ML estimates for known or invented materials

With ML-r2SCAN+rVV10, we obtain for GaAlSe3 (Cc, No. 9) a bulk modulus B0 of 37.8 GPa.
Calculations on Ge8AsSe4S3 (R-3m, No. 166) with ML-r2SCAN+rVV10 yield an estimated energy band gap of 0.00 eV.